Properties predicted by machine learning for real and hypothetical materials.

compound	symmetry	case	functional	remark	result
ordered LaAu₂Ga₀.₅Al₁.₅	P-4m2, #115	-	ML-r²SCAN	-	incompressibility 103 GPa
Na₂TlMnO₄ (211)	P2/m, #10	-	ML-RPBE	-	H₂O adsorption energy using the revised PBE functional of Hammer, Hansen and Nørskov -0.5 eV
Si-Sn-Zn-O glass (cation ratio Si:Sn:Zn = 49:27:24)	-	-	ML-r²SCAN+rVV10	a learned potential made the glass	Young's modulus of elasticity 80 GPa
ordered CuGaSe₁.₅S₀.₅	C2, #5	C atom occupying a S lattice site (CS), at the defect's most favorable μ limit	ML-r²SCAN with HSE06 band edges	further charges may be stable	defect formation enthalpy with the Fermi energy at midgap 2.7 eV
Pnma Ca3AsN(110) on R-3m Bi2Te2Se(0001)	-	-	ML-r²SCAN+rVV10	this method failed a lab check	work of separation W_sep 0.6 J m-2
GaTaBr₈ (101)	Cmcm, #63	-	an ML model of the study of adsorption in HSE06+D4 (starting from r²SCAN+rVV10's structures)	-	CO adsorption energy (HSE06+D4) -0.2 eV
bilayer GaZr2O	-	-	ML-r²SCAN+rVV10	this method failed a lab check	ideal work of separation 0.41 J m-2
KTa0.75Nb0.25O3/Sr0.5Pb0.5TiO3 on BaSn0.5Ge0.5O3(001)	-	-	an ML model of a dielectric-dependent hybrid with spin–orbit coupling	this method failed a lab check	VBM of KTa₀.₇₅Nb₀.₂₅O₃ relative to Sr₀.₅Pb₀.₅TiO₃ -0.9 eV
Sr₂AlSbO₅	Pbcm, #57	-	ML-r²SCAN	-	total (electronic + ionic) dielectric constant 11
phosphorus pentoxide	P2₁/c, #14	-	ML-r²SCAN+rVV10	-	electron effective mass 0.6 m0
diamond(100) contacted by PtSn₂	-	-	ML-r²SCAN with HSE06 band edges	this method failed a lab check	Schottky barrier Φ_n 4.6 eV
Sc₄PtAl₃	P4/mmm, #123	-	ML-r²SCAN	-	plasma energy 3.4 eV
YCuAs₂ (103)	P4/nmm, #129	-	ML-r²SCAN	-	specific surface energy 1.0 J m-2
tantalum-phosphorus-hydrogen glass (14 at.% Ta, 61 at.% P and 25 at.% H, ρ = 1.723 g/cm³)	-	-	ML-r²SCAN+rVV10	a learned potential made the glass	per-atom formation energy -0.2 eV per atom
PdGeS3	Pnnm	-	ML-r²SCAN+rVV10	-	predicted electronic band gap 1.4 eV
MgTi₄O₉	C2/m, #12	-	ML-r²SCAN	-	isotope-pure κ_ph at T = 300 K, averaged over directions (BTE, r2SCAN) 6 W m⁻¹ K⁻¹